Q: What does ML-r2SCAN+rVV10 give for monolayer GaS on HfN(100)?
A: The unrelaxed work of separation is 1.91 J/m².

Q: What does ML-r2SCAN+rVV10 with HSE06 band edges give for the Bi(011̄2)/single-layer Bi₂Te₃ contact (remark: this method failed a lab check)?
A: The electron barrier is -0.65 eV.

Task: estimate the ML-r2SCAN+rVV10 result for NaNbO₃(0001) surface (R3̄).
Answer: ionization potential 5.55 eV

Task: estimate the ML-HSE06 with spin–orbit coupling result for Zn0.25Mg0.75S0.4375Te0.5625/In0.625Ga0.375As0.25P0.75 on AlAs0.4375Sb0.5625(110) (remark: this method failed a lab check).
Answer: electron barrier from the first layer into the second -1.03 eV